Machine-learning estimates for possibly hypothetical materials:

compound	space group	theory	remark	result
Te15Al4Sb	P4/mmm	ML-r2SCAN	-	estimated band gap 0.00 eV
amorphous Sr36Ag12Se52	-	ML-r2SCAN+rVV10	a learned potential made the glass	density 5.05 g/cm³